Estimates, from a fitted model

For each compound: ML-estimated band-gap energy [eV]; ML-estimated formation enthalpy [eV/atom]; ML-estimated volume per atom V₀ [Å³]; ML-estimated highest phonon frequency [meV]
Bi0.9Dy0.1VO4: 2.7 -2.06 13.8 114
Mg0.03Xe0.97: 8.6 -0.60 57 15.9
Al4Hg10MoSe18: 1.4 -0.49 26 46.9
KS4SnY: 2.5 -1.45 27 45.8
In1.43Cu0.57Se2.5: 1.0 -0.58 26 26.6
Cd0.2Ni0.8Se: 0.58 -0.39 17.9 31.3
Ba6Ga2SnTe11: 0.9 -1.36 36 26.9
hexagonal Bi2.1La0.9BSeO9 [P63]: 3.4 -1.90 13.9 137
Ge0.5Sb2Te4P0.5: 0.47 -0.13 30 27.1
Ag1.12Se2.3Sm0.88: 1.2 -1.20 24 23.4
ordered Rb0.5Li1.5S: 4.2 -1.48 19.9 50.5
La2Ga0.33Sb0.9P0.1S5: 2.0 -1.66 24 53.3
Sr0.1Ca0.9FeO2: 2.2 -2.37 12.9 80.3
Ag3SBr0.35I0.65: 1.0 -0.21 23 35.7
Ba2O18P4Te3: 4.6 -2.29 14.5 137
La2Sn0.4Ti1.6O7: 3.7 -3.47 12.5 96.1
Bi3I2NaO4: 2.4 -1.26 21 64.5
LiSi2: 0.77 -0.12 16.8 58.8
MgN2Pb0.03Sn0.97: 2.3 -0.52 13.6 85.8
Cs2Ni3Se3.8S0.2: 1.0 -0.75 27 40.0
Rb2In0.04Ga1.96P2S9: 3.2 -0.90 26 73.3
Ba0.1Mg0.9O: 6.5 -3.06 10.6 74.1
CuInPSe4: 1.7 -0.39 24 51.0
CuO2Zn: 1.9 -1.27 10.8 73.4